amorphous Ga2Zr2O7/4H-SiC stack
functional: ML-r2SCAN with hybrid band edges
remark: a learned potential made the glass; this method failed a lab check
conduction band offset (insulator relative to the semiconductor): 0.22 eV

a-Ta24.4Mg13.1O39.4N23.1
functional: ML-r2SCAN
remark: a learned potential made the glass
energy of formation per atom: -2.16 eV atom⁻¹